# Approximate values from a learned model for known or invented materials (not first-principles results)

Calculations on PrSi$_3$Te$_{11}$Au$_7$ [C2/c] with ML-r2SCAN+rVV10 yield a crystal binding energy relative to isolated atoms of 3.6 eV atom⁻¹.
Calculations on Nb$_3$Al$_6$Ge$_2$Mo$_6$Ru [R-3] with ML-r2SCAN yield a crystal binding energy relative to isolated atoms of 5.2 eV atom⁻¹.
With ML-r2SCAN, we obtain for Na3CrSe4 [Pm-3m] a crystal binding energy relative to isolated atoms of 3.0 eV atom⁻¹.
With ML-r2SCAN+rVV10, we obtain for RbLiPaS$_3$ [Cmcm] a crystal binding energy relative to isolated atoms of 4.9 eV atom⁻¹.
Calculations on RhPdAg [P3m1] with ML-r2SCAN yield a crystal binding energy relative to isolated atoms of 4.1 eV atom⁻¹.
Calculations on Ba$_{12}$Pt$_5$Zn [C2/m] with ML-r2SCAN+rVV10 yield a crystal binding energy relative to isolated atoms of 3.8 eV atom⁻¹.
Calculations on RbLiPbO$_2$ [C222] with ML-r2SCAN+rVV10 yield a crystal binding energy relative to isolated atoms of 3.8 eV atom⁻¹.
With ML-r2SCAN, we obtain for V$_6$Zn$_2$Al$_2$C$_3$ [P-3m1] a crystal binding energy relative to isolated atoms of 5.2 eV atom⁻¹.
With ML-r2SCAN+rVV10, we obtain for CoHfS3 [R32] a crystal binding energy relative to isolated atoms of 5.4 eV atom⁻¹.
Calculations on Ba$_3$Ta$_2$Bi$_3$ [C2/m] with ML-r2SCAN+rVV10 yield a crystal binding energy relative to isolated atoms of 4.4 eV atom⁻¹.
With ML-r2SCAN, we obtain for Ni$_2$WGe [I4/mmm] a crystal binding energy relative to isolated atoms of 5.2 eV atom⁻¹.
Calculations on Na2MoBr6 [P-31m] with ML-r2SCAN+rVV10 yield a crystal binding energy relative to isolated atoms of 3.0 eV atom⁻¹.
Calculations on AcHfN$_2$ [R-3m] with ML-r2SCAN yield a crystal binding energy relative to isolated atoms of 6.4 eV atom⁻¹.
With ML-r2SCAN+rVV10, we obtain for AgHg$_2$CdInTeSe$_4$ [C222$_1$] a crystal binding energy relative to isolated atoms of 2.6 eV atom⁻¹.
Calculations on LiSc$_{10}$In$_6$Ir [P6$_3$/mcm] with ML-r2SCAN yield a crystal binding energy relative to isolated atoms of 4.1 eV atom⁻¹.
Calculations on Ca$_2$CoPt$_3$Sn$_4$ [P-4m2] with ML-r2SCAN yield a crystal binding energy relative to isolated atoms of 4.5 eV atom⁻¹.